| crystal | symmetry | system | method | remark | result |
|---|---|---|---|---|---|
| tetragonal Ca3BN3 | P4/mmm, No. 123 | carbon-for-nitrogen substitution (C(N)) | ML-HSE06 | further charges may be stable | transition level above valence band (0/-1) 0.10 eV |
| SrZr2N4 | C2/m | (110) surface | ML-r2SCAN+rVV10 | - | surface energy 1.22 J/m² |
| tetragonal AsMgTaO6 | P-42_1m, No. 113 | - | ML-r²SCAN | - | formation energy -2.37 eV per atom |
| orthorhombic RuLuO3 | Pnma, No. 62 | - | ML-PBEsol+U | - | static dielectric constant 20.4 |
| Nb (110)/Zr-terminated SrZrO3 (010) | - | - | ML-r2SCAN+rVV10 with HSE06 band edges | - | electron barrier 1.31 eV |
| rhombohedral ordered Hg0.2Cd0.8S | R3m, No. 160 | - | ML-r2SCAN+rVV10 | - | mean electron effective mass 0.131 electron masses |
| tetragonal Fe8Ni3TeO18 | P-4, No. 81 | - | ML-HSE06, on the structure from r2SCAN | - | electronic permittivity 5.15 |
| TiGaSi | C2/c | (001) surface | ML-r²SCAN | - | surface energy 1.54 J/m² |
| orthorhombic Sn2Rh2VY | Pmn2_1, No. 31 | - | ML-r²SCAN | - | mean electron effective mass 1.64 electron masses |
| Ca2TiSnO6 | P21/c | (201) surface | ML-r²SCAN | - | ionization potential 6.21 eV |
| rhombohedral NiBr2(10-110) slab | R-3m, No. 166 | from the bulk band edges | ML-HSE06 | - | ionization potential 7.54 eV |
| amorphous Hf23Se61Te16 | - | - | ML-r2SCAN with HSE06's shift | a learned potential made the glass; this method failed a lab check | estimated Tauc gap 1.49 eV |